Neural-network predictions (not first-principles results).

ML-HSE06 run on Ag3 Hf1 In1 O5 (space group P2/c, monoclinic), (110)-oriented surface, from the bulk band edges finished: ionization potential = 6.2 eV
ML-r²SCAN+rVV10 with HSE06 band edges run on Fd-3m Si(110) on Pca21 PtGeSe(010) finished: valence-band offset (film minus the substrate) = 0.2 eV
ML-r²SCAN+rVV10 run on ML phosphorene on a NbC(100) electrode finished: unrelaxed work of separation W_sep = 0.9 J m⁻²
ML-r²SCAN+rVV10 run on Cr4 Ge3 O24 Sb4 Si1 (space group Cmm2, orthorhombic) finished: compression modulus = 245 GPa
an ML model of the study of adsorption in HSE06+D4 (starting from r²SCAN+rVV10's structures) run on In1 Sn1 Te3 (space group P-31m, trigonal), (0001)-oriented surface finished: E_ads of CO (HSE06+D4) = -0.1 eV
ML-DD-RSH-CAM run on As1 Ge1 Si1 (space group I-42d, tetragonal), Mo_{As} (remark: further charges may be stable) finished: trap level E_t − E_v (0/-) = 0.7 eV
ML-HSE06 run on Ba2 In1 La2 Sc1 Se8 (space group R3m, rhombohedral) finished: predicted electronic band gap = 1.7 eV
ML-r²SCAN+rVV10 run on film of Co(0001) on WSi2(110) (remark: this method failed a lab check) finished: separation work = 4.4 J m⁻²
ML-r²SCAN+rVV10 run on Mg6 Se5 Te1 (space group Imma, orthorhombic) (remark: without LO-TO splitting) finished: ω_max(Γ) = 297 cm⁻¹
ML-r2SCAN run on Pd9 S8 (space group Fm-3m, cubic), (111)-oriented surface finished: work function φ = 5.2 eV
ML-HSE06 run on Hf2 Pb2 S14 Sr2 Ti2 W1 (space group P212121, orthorhombic) finished: predicted electronic band gap = 1.2 eV
ML-r²SCAN with HSE06's shift run on Zr0.86Al0.09La0.05O1.93 glass (remark: a learned potential made the glass; this method failed a lab check) finished: predicted band gap energy by the Tauc method = 5.2 eV
ML-r2SCAN run on Fe1 Si1 Th1 (space group P63/mmc, hexagonal) finished: predicted electronic band gap = 0.0 eV
ML-r²SCAN and r²SCAN+rVV10 run on ordered MgS0.5Se0.5 (space group R3m, rhombohedral) finished: ε(0) = 6.4
ML-r2SCAN run on Rb3GdF6 (space group C2/m) finished: m_h* = 19 mₑ
ML-PBEsol run on B4 Cr1 Hf1 (space group Cmmm, orthorhombic), (201)-oriented surface finished: E_surf = 2.9 J m⁻²
ML-r2SCAN run on H50Nb29Zr21 glass (2.298 g/cc) (remark: a learned potential made the glass) finished: static dielectric constant ε_0 = 17
ML-r2SCAN run on Bi2ScO4Br (space group P4/mmm) finished: formation energy = -2.1 eV atom⁻¹
ML-r2SCAN run on Ag4 Cu1 La3 Ni8 Si1 (space group P1, triclinic) finished: ħω_p = 2.5 eV
ML-r2SCAN run on CaInAlS4 (space group Cmcm) finished: ε(0) = 9
ML-HSE06 run on Ca1 Ni1 Sn1 (space group P4/nmm, tetragonal) finished: predicted electronic band gap = 0.0 eV
ML-r²SCAN+rVV10 run on Br3 H4 N1 Pb1 (space group Cmc21, orthorhombic) finished: electron band mass = 0.4 mₑ
ML-r2SCAN run on NaF3 (space group P1) finished: shear modulus μ = 9 GPa
an ML model of a dielectric-dependent hybrid with spin–orbit coupling run on interface of KNbO3 with SrHf0.5Zr0.5O3 (substrate: KTaO3(001)) (remark: this method failed a lab check) finished: conduction-band offset (second layer minus the first layer) = 2.8 eV
ML-r²SCAN+rVV10 run on Ag2 Cu2 K2 Te9 Zr2 (space group C2, monoclinic) finished: shear modulus μ = 9 GPa
ML-r²SCAN+rVV10 run on Sr2Si3SnPd8 (space group P4/mbm) finished: predicted electronic band gap = 0.0 eV
ML-r2SCAN run on Ca7Hf7MoO23 (space group Pmmn) finished: r2SCAN electronic dielectric constant = 4.2
ML-r2SCAN run on Ga1 Rh1 Sn4 (space group R-3m, rhombohedral) finished: compression modulus = 73 GPa
ML-HSE06 run on Y0.49Si0.35Sc0.16O1.675 glass (remark: a learned potential made the glass) finished: predicted band gap (tail states included) = 5.5 eV
ML-HSE06 run on Au2AlN3 (space group Cmc21), interstitial N (remark: further charges may be stable) finished: trap level E_t − E_v (+/0) = 0.8 eV
ML-r²SCAN+rVV10 run on In0.47Al0.22Zn0.16Sn0.15O1.495 glass (remark: a learned potential made the glass) finished: Young's modulus E = 115 GPa
ML-r2SCAN run on crystalline ScTaN2/a-HfO2 interface (remark: a learned potential made the glass) finished: unrelaxed work of separation = 2.2 J m⁻²